ML-r2SCAN+rVV10 with HSE06 band edges predicts that Pd(111) on Si3N4(10−10) (α-silicon nitride structure) has an Ec − EF at the interface of 4.4 eV.
ML-r2SCAN+rVV10 with HSE06 band edges predicts that Zn(0001) on BaO(110) (rock salt structure) has an Ec − EF at the interface of 0.6 eV.
ML-r2SCAN+rVV10 with HSE06 band edges predicts that a RuAl(110) coating on HfGeO4(112) has an Ec − EF at the interface of 2.6 eV.
ML-r2SCAN+rVV10 with HSE06 band edges predicts that a Co(0001) coating on corundum-structured In2O3(0001) has an Ec − EF at the interface of -0.3 eV.
ML-r2SCAN+rVV10 with HSE06 band edges predicts that a Pd(111) coating on Sr-terminated SrHfO3(101) has an Ec − EF at the interface of 3.3 eV.
ML-r2SCAN+rVV10 with HSE06 band edges predicts that a Sb(0001) coating on ZrO2-terminated BaZrO3(001) has an Ec − EF at the interface of 2.7 eV.
ML-r2SCAN+rVV10 with HSE06 band edges gives a CuZn(110) coating on CaO(001) an Ec − EF at the interface of 2.9 eV.
ML-r2SCAN+rVV10 with HSE06 band edges predicts that an Ir(111) coating on Sb2O3(100) has an Ec − EF at the interface of 1.5 eV.
ML-r2SCAN+rVV10 with HSE06 band edges predicts that a Tl(0001) coating on CaZrO3(001) has an Ec − EF at the interface of 1.8 eV.
ML-r2SCAN+rVV10 with HSE06 band edges predicts that a Re(0001) coating on PbF2(110) has an Ec − EF at the interface of 2.3 eV.
ML-r2SCAN+rVV10 with HSE06 band edges gives a Mo(110) coating on Hf-terminated SrHfO3(101) an Ec − EF at the interface of 2.1 eV.
ML-r2SCAN+rVV10 with HSE06 band edges gives a Ta(110) coating on PbWO4(001) an Ec − EF at the interface of 1.3 eV.